Al3 Cu2 Pd1 Y3 (space group P-62m) was studied in ML-r²SCAN, where its 44 component of the elastic stiffness tensor in Voigt notation equals 58 GPa.
Within ML-r²SCAN, Ag1 Al3 Cu2 Sc2 Sr5 (space group Cmm2) is found to have a Fermi-level density of states of 0.7 per eV per atom.
Ba2 Pt4 Rh1 Sn3 (space group P-4m2) was studied in ML-r²SCAN, where its DOS(EF) equals 0.63 per eV per atom.
Au1 Mg1 Y1 Zn1 (space group F-43m) was studied in ML-r²SCAN, where its interband imaginary permittivity ε″ at 1.5 eV equals 14.
Within ML-r²SCAN, CaPd4Sn12 (space group Im-3) is found to have an interband imaginary permittivity ε″ at 0.75 eV of 87.
An Al vacancy defect in Al2 B1 Li3 Se12 Zn6 (space group P-1) was studied in ML-HSE06 (remark: further charges may be stable), where its charge-state transition level (0/-) under the CBM equals 2.0 eV.
Within ML-r²SCAN, Cu3 Ga2 Pt1 (space group Cmmm) is found to have a universal anisotropy index (5G_V/GR + KV/KR − 6) of 2.5.
Ga2 In3 Sc4 (space group C2/m) was studied in ML-r²SCAN, where its interband imaginary permittivity ε″ at 0.75 eV equals 43.